Surrogate-model predictions for known or invented materials (not calculations)

Formula & Symmetry & Functional & Size of the spin polarisation at Fermi level [%] \\
\hline
Ca4InNiTe6Pt & Amm2, No. 38 & ML-r²SCAN & 1 \\